| crystal | space group | system | method | antisite pair formation energy (nearby sites) [eV] |
|---|---|---|---|---|
| C9H9BrO | P21/c | H and Br on each other's sites, charge: 0 | ML-DFT-r2SCAN | 1.79 |
| Zr6SnBi | Pm-3 | Zr and Sn on each other's sites, charge: 0 | ML-DFT-r2SCAN | 0.87 |